Machine-learning estimates for real and hypothetical materials (not first-principles results).

When 1L arsenene contacted by TiC(100) is calculated with ML-r²SCAN+rVV10, the unrelaxed work of separation is 0.63 J/m².

We ran ML-r²SCAN+rVV10 on 1L PtS2 contacted by Nb(100) and found that its unrelaxed work of separation is 6.28 J/m².

We ran ML-r²SCAN+rVV10 on 1L MoSSe (Se side down) contacted by Ta2Se and found that its unrelaxed work of separation is 0.34 J/m².

We ran ML-r²SCAN+rVV10 on 1L InSe contacted by Sc(10-10) and found that its unrelaxed work of separation is 5.88 J/m².

When 1L arsenene contacted by Sc(10-10) is calculated with ML-r²SCAN+rVV10, the unrelaxed work of separation is 5.82 J/m².

We ran ML-r²SCAN+rVV10 on monolayer InSe on CoSi2(111) and found that its unrelaxed work of separation is 0.32 J/m².

We ran ML-r²SCAN+rVV10 on 1L PdS2 contacted by NbN(100) and found that its unrelaxed work of separation is 2.51 J/m².

When 1L PtTe2 contacted by Sc(0001) is calculated with ML-r²SCAN+rVV10, the unrelaxed work of separation is 2.25 J/m².